Zr5TcAl4 (001) surface (No. 123)
functional: ML-RPBE
adsorption energy of O by RPBE: -2.37 eV